Source of all values: a machine-learned model estimating the named method's output, not calculations or measurements. Some random noise has been added.

For a complex of one Mo atom in place of a host Zn atom and the Zn monovacancy at nearest-neighbour separation in ZnO (P63mc), the pair stabilization energy (energy saved by combining two neutral defects into a neutral complex) expected from ML-HSE06 is 4.0 eV.
The ML-HSE06 functional places the complex binding energy (sum of the two neutral formation energies minus that of the neutral pair) for Mg at a site normally held by Sn and C at a site normally held by O side by side in SnO2 at 2.82 eV.
Density functional theory with ML-r2SCAN puts the interfacial work of separation (both surfaces relaxed, impurity retained by the one that binds it more strongly) for the In(101)/VSi-ended A15-type V3Si(001) junction incorporating 1/3 ML of B (remark: not checked against measurements) at 1.8 J/m².
The ML-HSE06 value of the pair binding strength (energy by which the neutral pair lies below its separate neutral constituents) for Sc2O3 with the H-on-O substitution sitting right next to Be on the Sc sublattice is 1.43 eV.
Evaluating the interface segregation energy for the Li/Ge(110) heterointerface hosting C at an interstitial site (remark: an idealized interface) with ML-r2SCAN gives -2.5 eV.
ML-r2SCAN predicts the work of separation (relaxed separated slabs minus the joined interface, per unit area, with the impurity on its preferred side) for the Au(111)/C49-type TiSi2(010) boundary decorated with Si at 7.2 atoms per nm² (remark: not checked against measurements) to be 1.5 J/m2.
According to ML-HSE06, the interstitial trapping energy (energy before capture minus energy after, neutral charge states throughout) for a monovacancy with one Mg substituted in its first shell in germanium with N at an interstitial site attached equals 3.21 eV.
Evaluating the vacancy-dopant cluster binding energy (amount by which the neutral cluster lies below all its isolated neutral parts) for a vacant site bordered by two Al in substitutional positions in silicon with ML-HSE06 gives about 2.65 eV.
For the Fe(110)/Ni2B(101) (CuAl2 structure) interface with 9.4 atoms of Si per square nanometre (remark: not checked against measurements), the relaxed interfacial work of separation expected from ML-r2SCAN is 3.4 J/m2.
Based on ML-HSE06, the incremental interstitial binding energy for the complex formed when an interstitial Mo atom joins a single NV defect in Si (Fd-3m) (remark: all defects neutral) is estimated at 3.2 eV.
The ML-HSE06 data give the pair binding energy (neutral charge states, negative if unbound) for the first-neighbour pair formed by the B_i defect and Na substituting for Si in SiGe, ordered as zinc blende (the real alloy is random) as 4.25 eV.
